# Surrogate-model predictions for known or invented materials (not simulated directly)

Formula & Space group & Method & Result \\
\hline
Sr$_{3}$Cr$_{6}$Ga$_{8}$Ni$_{18}$O$_{44}$ & P$\bar{1}$ & ML-r2SCAN+U shifted to the HSE06 gap & predicted absorption onset energy minus bandgap 0.072 eV \\
OsIrPdRh & P4mm & ML-r2SCAN meta-GGA & elastic tensor component C$_{11}$ 577 GPa \\